Calculated results with some random noise added

diamond cubic Si, Pt–C complex (Pt_{Si}–C_{i}) by approximate HSE06 (remark: Pt_Si–C_i can rearrange into a lower defect) => binding energy (positive if they attract) (Pt_Si(-1) + C_i(0) → Pt_Si–C_i(-1)) 1.77 eV
4H-SiC (space group P63mc), F–Ge complex (FC–GeSi) by approximate HSE06 => binding energy (positive if they attract) (F_C(+1) + Ge_Si(0) → F_C–Ge_Si(+1)) 0.34 eV
cubic ordered Si0.5Ge0.5 (space group F-43m), Cu interstitial migration, ordered zinc-blende, charge state 0, unpaired electrons: 1 by approximate r2SCAN (remark: At the lowest form or the saddle a carrier is only weakly bound, and spreads over much of the supercell; The lowest form's or the saddle's largest moves, in the smaller cell and then in HSE06, add up to over 0.8 Å, so HSE06's value is less sure) => migration barrier (in all three dimensions) 0.83 eV
InGaZnO4 (space group P2/m), Li on Zn's site next to a vacancy of Ga, an ordered alloy by approximate HSE06 (remark: the host may rearrange around Li_Zn–v_Ga(-1); Li_Zn–v_Ga(-3) can rearrange into a lower defect; Li_Zn–v_Ga can rearrange into a lower defect) => transition level above valence band (-1/-3) 2.27 eV